According to ML-r²SCAN, a (001)-oriented paraelectric K2SeO4 surface has an E_vac − E_VBM of 5.89 eV.
At the ML-r²SCAN level, the (11-20) surface of BaThO3 (space group R3c) shows an E_vac − E_VBM of 4.96 eV.
At the ML-r²SCAN level, a (10-11)-oriented rhombohedral ZnSnO3 surface (space group R32) shows an E_vac − E_VBM of 7.06 eV.
At the ML-r²SCAN level, the (001) surface of Ca2OS (space group P4/nmm) shows an E_vac − E_VBM of 4.72 eV.
According to ML-r²SCAN, a (110)-oriented monoclinic In3O4 surface (space group C2/m) has an E_vac − E_VBM of 5.60 eV.
According to ML-r²SCAN, a (010)-oriented orthorhombic La2Th3BWN9 surface (space group Cmc21) has an E_vac − E_VBM of 4.32 eV.
At the ML-r²SCAN level, the (010) surface of Na2Ag2Sn3O8 (space group Aea2) shows an E_vac − E_VBM of 5.07 eV.
At the ML-r2SCAN+rVV10 level, a (10-12)-oriented trigonal NdAl3Br12 surface (space group P3121) (remark: 4f levels left out) shows an E_vac − E_VBM of 7.14 eV.
At the ML-r2SCAN+rVV10 level, a (010)-oriented monoclinic Zn2SnSiP4 surface (space group Pc) shows an E_vac − E_VBM of 5.46 eV.
According to ML-r2SCAN+rVV10, a (10-1)-oriented triclinic NaTlTe2S8 surface (space group P-1) has an E_vac − E_VBM of 5.26 eV.
According to ML-r2SCAN+rVV10, the (110) surface of YAs2 (space group P21/c) has an E_vac − E_VBM of 4.20 eV.
At the ML-r²SCAN level, a (100)-oriented tetragonal TiO2 surface (space group P42/mnm) shows an E_vac − E_VBM of 7.75 eV.
At the ML-r²SCAN level, a (100)-oriented orthorhombic BaO3 surface (space group Aea2) shows an E_vac − E_VBM of 3.98 eV.
According to ML-r²SCAN, the (21-31) surface of La6WO12 (space group R-3) has an E_vac − E_VBM of 5.47 eV.
According to ML-r²SCAN, a (010)-oriented triclinic SrBeP2O7 surface (space group P-1) has an E_vac − E_VBM of 7.44 eV.
According to ML-r²SCAN, a (110)-oriented cubic Rb2PbUO6 surface (space group Fm-3m) has an E_vac − E_VBM of 6.24 eV.
According to ML-r²SCAN, the (22-1) surface of Li4BeF6 (space group Cc) has an E_vac − E_VBM of 8.49 eV.
According to ML-r²SCAN, the (100) surface of NaSi2P3 (space group C2/c) has an E_vac − E_VBM of 3.95 eV.
According to ML-r2SCAN+rVV10, the (021) surface of LiBaLaSe3 (space group Cmcm) has an E_vac − E_VBM of 5.18 eV.
At the ML-r²SCAN level, a (101)-oriented orthorhombic Fe2SeO6 surface (space group Pnnm) shows an E_vac − E_VBM of 7.16 eV.
At the ML-r2SCAN+U level, a (11-1)-oriented monoclinic Ca3V7Ga4Ag3O28 surface (space group C2/c) shows an E_vac − E_VBM of 6.34 eV.
According to ML-r2SCAN+rVV10, a (010)-oriented orthorhombic CsMgAlAs2 surface (space group Pnma) has an E_vac − E_VBM of 1.90 eV.
At the ML-r2SCAN+rVV10 level, a (001)-oriented monoclinic AlFCl2 surface (space group C2/m) shows an E_vac − E_VBM of 8.38 eV.
At the ML-r²SCAN level, the (100) surface of Y6MoS2O15 (space group Amm2) shows an E_vac − E_VBM of 4.64 eV.
At the ML-r²SCAN level, a (100) slab of cubic Ba2GeO3(TeO3) (space group P213) shows an E_vac − E_VBM of 5.03 eV.
According to ML-r²SCAN, a (100)-oriented orthorhombic CdAl2S4 surface (space group Pnma) has an E_vac − E_VBM of 6.66 eV.
According to ML-r2SCAN+rVV10, a (100)-oriented tetragonal Cs3CoF5 surface (space group P4/mbm) has an E_vac − E_VBM of 3.53 eV.
At the ML-r²SCAN level, a (01-12)-oriented rhombohedral MgPtF6 surface (space group R-3) shows an E_vac − E_VBM of 8.85 eV.
According to ML-r²SCAN, a (010)-oriented orthorhombic Sr(ClO3)2 surface (space group Fdd2) has an E_vac − E_VBM of 7.56 eV.
According to ML-r2SCAN+rVV10, a (100)-oriented monoclinic Ga2SiS5 surface (space group P21) has an E_vac − E_VBM of 6.54 eV.
According to ML-r2SCAN+D4, a (01-1)-oriented triclinic La4AsO4Cl surface (space group P-1) has an E_vac − E_VBM of 3.35 eV.
According to ML-r²SCAN, the (111) surface of GdSc3O6 (space group Ia-3) has an E_vac − E_VBM of 5.94 eV.